ML-HSE06 + spin-orbit coupling gives the interface of SiGe (Ge content 78.125%) with SiSn (Sn content 21.875%) grown on Ge(001) (remark: this method failed a lab check) a conduction band offset E_c(Si0.78125Sn0.21875) − E_c(Si0.21875Ge0.78125) of -0.3 eV.
ML-HSE06 + spin-orbit coupling gives the interface of InAlAs (In content 43.75%) with In0.375Al0.125Ga0.5As grown on InP(001) (remark: this method failed a lab check) a conduction band offset E_c(In0.375Al0.125Ga0.5As) − E_c(In0.4375Al0.5625As) of -0.4 eV.
ML-HSE06 + spin-orbit coupling predicts that Hg0.3125Mg0.6875S/ZnSe0.75Te0.25 on GaAs(001) (remark: this method failed a lab check) has a conduction band offset E_c(ZnSe0.75Te0.25) − E_c(Hg0.3125Mg0.6875S) of 0.6 eV.
ML-HSE06 + spin-orbit coupling predicts that the interface of AlSb with In0.25Al0.75As0.1875Sb0.8125 grown on InP0.6875Sb0.3125(001) (remark: this method failed a lab check) has a conduction band offset E_c(In0.25Al0.75As0.1875Sb0.8125) − E_c(AlSb) of 0.0 eV.